Calculated results with some random noise added

wurtzite ZnO, 1NN complex of one Mg atom in place of a host Zn atom with one Li atom in place of a host Zn atom by approximate HSE06 (remark: a level of Li_Zn(0) may be missing; Li_Zn probably holds its hole too weakly here) → binding energy (positive if they attract) (Li_Zn(0) + Mg_Zn(0) → Li_Zn–Mg_Zn(0)) -0.51 eV
4H-SiC, nearest-neighbor pair of an oxygen interstitial and a H_i interstitial by approximate HSE06 → binding energy (positive if they attract) (Fermi level at the valence band's top) 1.7 eV